Right, the ML-estimated band gap of As2Ba2CuO8 is 3.0 eV.